Formula & Space group & System & Functional & Lattice contribution to the thermal diffusivity [mm²/s] \\
\hline
ZrSnSeO3 & P-1, no. 2 & at 300 K & ML-r2SCAN+rVV10 & 2.0 \\
Bi2Mn2O7 & Fd-3m, no. 227 & at 300 K & ML-r2SCAN+U & 0.7 \\
Ba2CoO2S & C2221, no. 20 & at 300 K & ML-r2SCAN meta-GGA & 1.1 \\
PNS & C2/m, no. 12 & at 300 K & ML-r2SCAN+rVV10 & 11 \\
Nd2Hf2O7 & Fd-3m & at 300 K & ML-r2SCAN meta-GGA & 0.9 \\
CeS3 & P21/m & at 300 K & ML-r2SCAN+rVV10 & 3.1 \\
Bi4Te3S3 & Cm, no. 8 & at 300 K & ML-r2SCAN+rVV10 & 1.1 \\
RuSnO(PO4) & Pc, no. 7 & at 300 K & ML-r2SCAN+U & 1.2 \\
ZnTeO4 & P21/c, no. 14 & at 300 K & ML-r2SCAN+U & 3.7 \\
Mg4CoNbO8 & Cmmm & at 300 K & ML-r2SCAN+U & 5 \\
K2BaThS4 & P2/m & at 300 K & ML-r2SCAN+rVV10 & 2.0 \\
SrLaVO4 & P3m1, no. 156 & at 300 K & ML-r2SCAN+U & 1.2 \\
RbGdS2 & R-3m, no. 166 & at 300 K & ML-r2SCAN+rVV10 & 3.1 \\
SrCa3Zr4O12 & Pm & at 300 K & ML-r2SCAN meta-GGA & 1.1 \\
RbLaHgS3 & Cmcm, no. 63 & at 300 K & ML-r2SCAN+rVV10 & 0.7 \\
TiAlCrTe4Ru3 & F-43m, no. 216 & at 300 K & ML-r2SCAN meta-GGA & 4 \\